These calculated values have been blurred a little, so none is exact

When Ca on Ga's site next to Li on Ga's site in beta-Ga2O3 (C2/m) is calculated with approximate hybrid DFT (HSE06), the pair binding energy ((Ca_{Ga}-Li_{Ga})^0 formed from Ca_{Ga}^1- + Li_{Ga}^1+, > 0 is attractive) is 1.31 eV.

We ran approximate hybrid DFT (HSE06) on B on N's site next to B on N's site in h-BN (P63/mmc) and found that its pair binding energy ((B_{N}-B_{N})^0 formed from B_{N}^0 + B_{N}^0, > 0 is attractive) is 2.82 eV.

We ran approximate hybrid DFT (HSE06) on a pair made of substitutional S on the O site and a missing O atom in α-quartz silica and found that its pair binding energy ((S_{O}-v_{O})^0 formed from S_{O}^0 + v_{O}^0, > 0 is attractive) is 0.58 eV.

When Si on Ge's site next to interstitial Li in diamond-cubic Ge (Fd-3m) is calculated with approximate hybrid DFT (HSE06), the pair binding energy ((Si_{Ge}-Li_{i})^1+ formed from Si_{Ge}^0 + Li_{i}^1+, > 0 is attractive) is -0.42 eV.

We ran approximate hybrid DFT (HSE06) on C on Al's site next to Mg on Al's site in α-Al2O3 (R-3c) and found that its pair binding energy ((C_{Al}-Mg_{Al})^2- formed from C_{Al}^1- + Mg_{Al}^1-, > 0 is attractive) is 0.05 eV.

We ran approximate hybrid DFT (HSE06) on a pair made of substitutional N on the O site and the F interstitial in InGaZnO4 (IGZO) (P2/m, No. 10) (atomically ordered alloy) (remark: N_O–F_i can rearrange into a lower defect; F_i can rearrange into a lower defect) and found that its pair binding energy ((N_{O}-F_{i})^2- formed from N_{O}^1- + F_{i}^1-, > 0 is attractive) is -0.52 eV.

When a pair made of substitutional Ba on the Hf site and substitutional W on the Hf site in monoclinic hafnium oxide (P21/c, No. 14) is calculated with approximate hybrid DFT (HSE06) (remark: the host may rearrange around Ba_Hf–W_Hf(+3); the host may rearrange around Ba_Hf(+1); a lower state of Ba_Hf(+1) may be missing), the pair binding energy ((Ba_{Hf}-W_{Hf})^3+ formed from Ba_{Hf}^1+ + W_{Hf}^2+, > 0 is attractive) is -0.31 eV.

We ran approximate hybrid DFT (HSE06) on a pair made of substitutional Ca on the La site and substitutional N on the O site in rhombohedral lanthanum aluminate (remark: Ca_La–N_O(+6) may not be converged) and found that its pair binding energy ((Ca_{La}-N_{O})^6+ formed from Ca_{La}^1+ + N_{O}^4+ + h⁺, > 0 is attractive) is 2.18 eV.

When a pair made of substitutional N on the O site and substitutional Y on the Sn site in alpha-tin monoxide is calculated with approximate hybrid DFT (HSE06) (remark: N_O–Y_Sn(0) has rearranged away from the named sites), the pair binding energy (Fermi level at the conduction band minimum, > 0 is attractive) is -0.11 eV.

We ran approximate hybrid DFT (HSE06) on Ti on Zr's site next to interstitial F in monoclinic ZrO2 (P21/c) (remark: the host may rearrange around Ti_Zr–F_i(0); Ti_Zr–F_i can rearrange into a lower defect) and found that its transition level ε(0/1-) measured down from the CBM is 3.93 eV.

We ran approximate hybrid DFT (HSE06) on a pair made of a missing Ca atom and interstitial F in cubic calcium fluoride (remark: v_Ca–F_i(-3) may not be converged) and found that its pair binding energy ((v_{Ca}-F_{i})^3- formed from v_{Ca}^2- + F_{i}^1-, > 0 is attractive) is -0.87 eV.

We ran approximate hybrid DFT (HSE06) on a pair made of substitutional Ge on the Si site and the O interstitial in β-silicon nitride and found that its pair binding energy (Fermi level at the valence band maximum, > 0 is attractive) is -0.55 eV.